Neural-network predictions for materials that may not exist (not first-principles results).

1. monoclinic zinc thiogallate in Pm: ML-r2SCAN meta-GGA electronic permittivity 5.42
2. In0.5Ga0.5P/CdS on InP(001): ML-HSE06 + spin-orbit coupling (remark: this method failed a lab check) hole barrier from the first layer into the second 1.03 eV
3. HfC in Fm-3m: ML-PBEsol + spin-orbit coupling phonon-limited resistivity at 300 K 14.1 μΩ cm
4. tetragonal SeSiY2 in I4_1/amd, (001) surface: ML-r2SCAN+rVV10 surface energy 0.89 J/m2
5. LiYSe2 in P21/c, at 300 K: ML-r2SCAN meta-GGA isotopically pure lattice thermal conductivity 2.69 W/(m K)
6. tetragonal Cd3Te4Zn in I-42m, substitutional Li on the Zn site (LiZn): ML-r2SCAN+rVV10 with HSE06 band edges (remark: further charges may be stable) transition level above valence band (0/-1) 0.04 eV
7. monoclinic titanium pyroarsenate in C2: ML-r2SCAN+rVV10, averaged at 300 K mean hole mass 3.7 mₑ
8. orthorhombic AuGd5H6N3O2 in Fdd2: ML-r2SCAN+rVV10 bulk modulus 90 GPa